Predictions of a model fitted to DFT (not simulated directly).

Au5MoCu8FeO5 (space group #31) by ML-r²SCAN → estimated band-gap energy 0.0 eV
Fe(110) deposited on B-terminated ReB2(0001) (rhenium diboride type) by ML-r2SCAN+rVV10 (remark: this method failed a lab check) → work of separation 4.2 J/m^2